Neither calculated nor measured, every value below is a machine-learned model's estimate of what the named method would find. Some random noise has been added.

With the ML-predicted HSE06 functional, the association energy (energy released on pairing, with all species neutral) for one Si atom in place of a host Se atom immediately neighbouring a single Ni atom replacing W in monolayer WSe2 works out to 1.88 eV.
Evaluating the pair binding energy (> 0 is attractive) for neutral defects for the Ag_Al-S_O complex in rhombohedral LaAlO3 with ML-predicted HSE06 gives 0.3 eV.
Going by ML-predicted HSE06, the association energy for neutral pair from neutral constituents (positive means attraction) for Te on C's site next to interstitial S in 3C-SiC (F-43m) should be about 2.0 eV.
This section concerns the P_Ga-V_Ga associate in wurtzite GaN (#186), whose complex binding energy (neutral defects, positive if bound) in ML-predicted HSE06 is 4.38 eV.
